Machine-learning estimates, not calculations

estimated r²SCAN+rVV10 gives ZrSi(111) (FeB structure) covered by V(110) (remark: this method has passed no lab check, and failed one on pairs that react) a work of separation of 3.89 J/m².
estimated r²SCAN+rVV10 predicts that orthorhombic LaRh(001) on a hexagonal NiSb(10$\bar{1}$1) substrate has a work of separation of 2.41 J/m².
estimated r²SCAN+rVV10 predicts that trigonal SrGeTeO$_6$(11$\bar{2}$0) on a high-temperature hexagonal BaAl$_2$O$_4$(0001) substrate has a work of separation of 2.11 J/m².
estimated r²SCAN+rVV10 predicts that bct In(110) on a tetragonal Ti$_5$Se$_4$(110) substrate has a work of separation of 0.99 J/m².
estimated r²SCAN+rVV10 predicts that cubic Mo$_3$Ge(100) on an orthorhombic CaSO$_4$(010) substrate (remark: this method failed a lab check: work of separation) has a work of separation of 0.71 J/m².
estimated r²SCAN+rVV10 gives face-centered cubic Al(100) on a monoclinic TiO(001) substrate a work of separation of 1.82 J/m².
estimated r²SCAN+rVV10 gives face-centered cubic Ac(110) on a cubic C(110) substrate (remark: this method failed a lab check: work of separation) a work of separation of 2.59 J/m².
estimated r²SCAN+rVV10 predicts that P-3m1 Sb2Te(0001) on I4/mmm Ba4Sb2O(001) (remark: this method failed a lab check: work of separation) has a work of separation of 0.48 J/m².
estimated r²SCAN+rVV10 predicts that cubic PtAl(111) on a hexagonal Nb$_3$Se$_4$(11$\bar{2}$0) substrate has a work of separation of 1.37 J/m².
estimated r²SCAN+rVV10 predicts that body-centered cubic V(110) on a cubic MnO(100) substrate (remark: this method failed a lab check: work of separation) has a work of separation of 2.47 J/m².
estimated r²SCAN+rVV10 predicts that P6/mmm YCu5(10-10) on P21/c Bi2O3(10-1) (remark: this method failed a lab check: work of separation) has a work of separation of 1.34 J/m².
estimated r²SCAN+rVV10 predicts that Ta(110) on W-ended WC(0001) (tungsten carbide structure) (remark: this method has passed no lab check, and failed one on pairs that react) has a work of separation of 5.59 J/m².
estimated r²SCAN+rVV10 gives cubic Xe(111) on a hexagonal Li$_3$P(0001) substrate a work of separation of 0.18 J/m².
estimated r²SCAN+rVV10 gives ZrO$_2$(110) (polar orthorhombic hafnia structure) covered by Ce(001) (remark: this method failed a lab check: a work of adhesion's change between two substrates) a work of separation of 1.88 J/m².
estimated r²SCAN+rVV10 predicts that cubic MgPd(100) on a tetragonal InGaSb$_2$(100) [zincblende (110)] substrate (remark: this method failed a lab check: work of separation) has a work of separation of 2.16 J/m².
estimated r²SCAN+rVV10 gives hexagonal Ru(0001) on a trigonal IrGe$_4$(0001) substrate a work of separation of 3.51 J/m².
estimated r²SCAN+rVV10 predicts that hexagonal Cr$_2$AlC(0001) on a CsCl-type VTc(110) substrate has a work of separation of 5.98 J/m².
estimated r²SCAN+rVV10 predicts that cubic Ir(100) on a cubic GaAs(111)B substrate (remark: this method failed a lab check: work of separation) has a work of separation of 3.6 J/m².
estimated r²SCAN+rVV10 gives tetragonal TiAl(001) on a tetragonal Ca$_4$As$_2$O(001) substrate (remark: this method failed a lab check: work of separation) a work of separation of 1.41 J/m².
estimated r²SCAN+rVV10 predicts that Pm-3m BaMoO3(100) on Pmmn CuTe(001) has a work of separation of 1.04 J/m².
estimated r²SCAN+rVV10 predicts that rhombohedral InF$_3$(0001) on a zinc-blende BN(111)B substrate has a work of separation of 1.77 J/m².
estimated r²SCAN+rVV10 predicts that orthorhombic Pd$_3$S(001) on a tetragonal Y$_2$BiO$_2$(103) substrate has a work of separation of 1.6 J/m².
estimated r²SCAN+rVV10 gives tetragonal CuAu(110) on a scheelite ZrGeO$_4$(112) substrate (remark: this method failed a lab check: work of separation) a work of separation of 1.31 J/m².
estimated r²SCAN+rVV10 predicts that CsCl-type YbPd(110) on a L12 ScRh$_3$(111) substrate has a work of separation of 2.92 J/m².